Estimated by a model fitted to DFT

ML-predicted hybrid DFT (HSE06) gives Hf on O's site next to interstitial Li in monoclinic HfO2 [P21/c] a pairing energy (Hf(O)⁻² + Li(i)⁺¹ → (Hf(O)–Li(i))⁻¹, positive = bound) of 1.12 eV.